# Values estimated by a neural network for materials that may not exist (not first-principles results)

Compound & Space group & Theory & Interband ε2 (0.75 eV) \\
\hline
TiTe$_2$ & C2/m & ML-r2SCAN+rVV10 & 21.9 \\